# Surrogate-model predictions for known or invented materials (not calculations)

[an ML model of a dielectric-dependent hybrid + SOC] β-Al1.25Ga0.75O3/β-Al1.25In0.5Ga0.25O3 on β-Ga2O3(−201) (remark: this method failed a lab check): conduction band discontinuity ΔEc (positive if higher in β-Al1.25In0.5Ga0.25O3) = -0.40 eV
[an ML model of a dielectric-dependent hybrid + SOC] β-Al1.25In0.5Ga0.25O3/β-Ga0.75Al1.25O3 on a (−201) β-Al0.5In0.25Ga1.25O3 substrate (remark: this method failed a lab check): conduction band discontinuity ΔEc (positive if higher in β-Al1.25Ga0.75O3) = 0.34 eV
[an ML model of a dielectric-dependent hybrid + SOC] β-Ga1.75In0.25O3/β-Al0.75In0.5Ga0.75O3 on a (001) β-In0.25Ga1.75O3 substrate (remark: this method failed a lab check): conduction band discontinuity ΔEc (positive if higher in β-Al0.75In0.5Ga0.75O3) = 0.25 eV
[an ML model of a dielectric-dependent hybrid + SOC] β-Al1.25In0.5Ga0.25O3/β-Al0.5In0.25Ga1.25O3 on a (−201) β-Al1.5In0.25Ga0.25O3 substrate (remark: this method failed a lab check): conduction band discontinuity ΔEc (positive if higher in β-Al0.5In0.25Ga1.25O3) = -0.32 eV